ML estimates for materials that may not exist (not calculations):

Calculations on V_{K} in K₂Na₄Zn₂O₅ (P4₂/mnm) (defect formation energy minimized over growth conditions) with ML-r2SCAN with HSE06 band edges (remark: further charges may be stable) yield a formation energy with Fermi level in mid gap of 0.41 eV.
With ML-r2SCAN, we obtain for Mg(BF4)F (C2/c) a hole mass of 10.7 m_e.
With ML-DD-RSH-CAM, we obtain for V_{Se} in Ag₂ScAlSe₄ (I-4) (remark: further charges may be stable) a transition level above valence band (0/-1) of 2.56 eV.
Calculations on Pt₂AgAu₉ (113) (P4/mmm) with ML-r2SCAN yield a surface energy of 1.06 J/m².
Calculations on the AuCu/ZnO(0001) metal-semiconductor junction with ML-r2SCAN with HSE06 band edges (remark: this method failed a lab check) yield an electron barrier of 0.19 eV.
With ML-HSE06, we obtain for Tl₂CuF₄ (I4/mmm) a predicted band gap of 3.38 eV.
With ML-r2SCAN, we obtain for ordered In₁.₅Ga₁.₅Cu₂S₆F (P-1) (T/K = 300) an isotopically pure lattice thermal conductivity of 2.09 W/(m K).
Calculations on one barium and one boron atom with their lattice sites swapped in Ba₅B₄O₁₀F₂ (C2/c) (charge: 0) with ML-r2SCAN yield an energy to exchange two nearby atoms of 4.30 eV.
Calculations on La₆Be₂GaCu₃Ni₆ (1-11) (P1) with ML-r2SCAN yield a surface energy of 1.06 J/m².
Calculations on NaF(100) [Fm-3m]/AlTaO₄(001) [Pbcn] with ML-r2SCAN+rVV10 (remark: this method failed a lab check) yield a work of separation of 0.78 J/m².
Calculations on Hf3Co3Al (Cmcm) with ML-r2SCAN yield a predicted band gap of 0.00 eV.
Calculations on CuCl(110) [F-43m] deposited on Sb₂S₃(100) [Pnma] with ML-r2SCAN+rVV10 with HSE06 band edges yield a valence offset (film less substrate) of 0.60 eV.
Calculations on the As(0001)/monolayer MoSi₂N₄ junction with ML-r2SCAN+rVV10 with HSE06 band edges (remark: this method failed a lab check) yield an electron barrier of 0.87 eV.
Calculations on MnFe₈Ge₂Ir (F-43m) with ML-r2SCAN yield a resistivity at 300 K of 43.1 μΩ cm.
With ML-r2SCAN+rVV10, we obtain for amorphous HfO₂–Al₂O₃–La₂O₃–TiO₂ (60.3 mol% HfO₂, 17.3 mol% Al₂O₃, 10.9 mol% La₂O₃, 11.5 mol% TiO₂) (remark: a learned potential made the glass) a formation energy of -3.59 eV/atom.
Calculations on V_{O}⁰ in Mn₃CoCu₈SiGe₃O₁₆ (I-42m) (O-rich regime) with ML-r2SCAN yield a defect formation energy of 3.05 eV.